ML estimates for possibly hypothetical materials (not first-principles results)

Formula; Symmetry; Functional; Static εr
Na2InGaS4; No. 217; ML-DFT-r2SCAN; 10.0
MnCu4GeS3O2; No. 19; ML-r²SCAN and HSE06; 10.6
MnLaCrSnO6; No. 7; ML-r²SCAN+U and HSE06; 19.8
CsBeVS3; No. 8; ML-DFT-r2SCAN; 10.2